- SrCa3Ta4Ag4Se4S12 in No. 2: ML-HSE06 hybrid DFT predicted E_g 2.27 eV
- CaGe4O9 in No. 150: ML-HSE06 hybrid DFT predicted E_g 5.19 eV
- Ba2Ru2O5 in Pmmm: ML-HSE06 hybrid DFT predicted E_g 0.00 eV
- Tl4La3PuS8 in No. 166: ML-HSE06 hybrid DFT predicted E_g 2.43 eV
- Ba7Cu16Sc8AsSe32 in No. 8: ML-HSEsol predicted E_g 0.00 eV
- CuCo5S8 in No. 216: ML-HSE06 hybrid DFT predicted E_g 0.05 eV
- HBaYO3 in No. 64: ML-HSE06 hybrid DFT predicted E_g 5.10 eV
- SrAg15ZnSc8Al7Se32 in No. 81: ML-HSEsol predicted E_g 2.47 eV
- Ti5In3Mo10N21 in No. 63: ML-HSE06 hybrid DFT predicted E_g 0.03 eV
- Ra3Mg6ZrNiO13 in No. 14: ML-DD-r²SCANH with spin-orbit coupling predicted E_g 3.53 eV
- ZnSbF in C2/m: ML-HSE06 hybrid DFT predicted E_g 0.37 eV
- Hg2SnSiN4 in No. 82: ML-DD-RSH-CAM with spin-orbit coupling predicted E_g 0.91 eV
- TlPF6 (thallous hexafluorophosphate) in No. 205: ML-HSE06 hybrid DFT predicted E_g 7.35 eV
- Zn2GeS4 in No. 82: ML-DD-RSH-CAM with spin-orbit coupling predicted E_g 3.72 eV
- ZnGa2TeS3 in No. 2: ML-HSE06 hybrid DFT predicted E_g 2.51 eV
- Sr15Ge4Te6I2 in No. 2: ML-HSE06 hybrid DFT predicted E_g 0.83 eV
- AuV4Se8 in No. 216: ML-HSE06 hybrid DFT predicted E_g 0.00 eV
- Cd3Lu2O6 in No. 167: ML-HSE06 hybrid DFT predicted E_g 2.90 eV
- RbK2Cu3P2 in No. 4: ML-HSEsol predicted E_g 1.87 eV
- Rb2GeTe6I9 in No. 15: ML-DD-RSH-CAM with spin-orbit coupling predicted E_g 1.29 eV
- K2PaU2Se6 in No. 12: ML-HSE06 hybrid DFT predicted E_g 0.95 eV
- Be4Ge3As3P5 in No. 1: ML-GW (G₀W₀@r²SCAN) predicted E_g 1.36 eV
- NaBa7Bi3Te3 in No. 146: ML-HSE06 hybrid DFT predicted E_g 1.61 eV
- Sr2PaN3 in No. 12: ML-HSE06 hybrid DFT predicted E_g 2.32 eV